Predictions of a model fitted to DFT for known or invented materials (not calculations).

We ran ML-r2SCAN on Zr2MnRu (No. 162) and found that its predicted E_gap is 0.0 eV.

We ran ML-r2SCAN on K2SeS2O6 (No. 14) and found that its predicted E_gap is 3.4 eV.